Compound & Symmetry & System & Theory & Remark & Result \\
\hline
Ti$_4$NiZn & No. 123 & - & ML-r2SCAN & - & ε$_2$^inter(1 eV) 35 \\
Ca$_3$Cu$_4$Ni$_6$Ge$_5$Mo$_2$ & No. 5 & - & ML-r2SCAN & - & E$_{coh}$ 4.3 eV/atom \\
SSnTeO$_6$ & No. 163 & - & ML-r2SCAN shifted to the HSE06 gap & - & birefringence (λ = 589 nm) 0.11 \\
KBa$_4$Ge$_2$ON$_5$ & No. 2 & - & ML-r2SCAN & - & density ρ 5.4 g/cm^3 \\
Na2Pb(PO4)2 & P-3 & - & ML-r2SCAN + SOC & - & conduction-band spin splitting Δ$_c$ 0 meV \\
NbOFCl$_2$ & No. 5 & - & ML-r2SCAN+rVV10 shifted to the HSE06 gap & - & long-wavelength birefringence 0.25 \\
Ag$_5$CuF$_8$ & No. 160 & - & ML-r2SCAN & - & spectral reflectance R(λ) at 450 nm 8 % \\
In$_2$Sn$_3$As$_4$S$_{12}$ & No. 2 & - & ML-r2SCAN & - & C13 14 GPa \\
MgNiIr4Ga2 & P4/mmm & - & ML-r2SCAN & - & optical absorption per unit volume of a small spherical particle in water between 700 and 1350 nm 4.8 μm²/μm³ \\
HfCuSb & No. 139 & - & ML-r2SCAN+rVV10 & - & density ρ 11 g/cm^3 \\
amorphous Zn75Mo17Co5Sn3 oxide & - & - & ML-r2SCAN with HSE06's shift & a learned potential made the glass; this method failed a lab check & refractive index at 633 nm 2.06 \\
Sr$_2$Zn$_2$O$_2$SeTe & No. 156 & vacant Sr site, at the defect's most favorable μ limit & ML-r2SCAN with HSE06 band edges & further charges may be stable & E$_{form}$ at the VBM (q = -1) 3.6 eV \\